# A fitted model's guesses for real and hypothetical materials (not first-principles results)

C<sub>12</sub>H<sub>22</sub>Cl<sub>2</sub>MgN<sub>10</sub>O<sub>6</sub> [P-1] | ML-r2SCAN+rVV10 | mean electron mass 9 m_e
C<sub>9</sub>H<sub>11</sub>ClO<sub>3</sub>S [P2<sub>1</sub>/m] | ML-r2SCAN+rVV10 | mean electron mass 5 m_e
Gd<sub>2</sub>Pt<sub>2</sub>O<sub>5</sub> [P2/m] | ML-r2SCAN | mean electron mass 0.9 m_e
LuGaBi2AsAtO8 [C2/c] | ML-r2SCAN | mean electron mass 0.4 m_e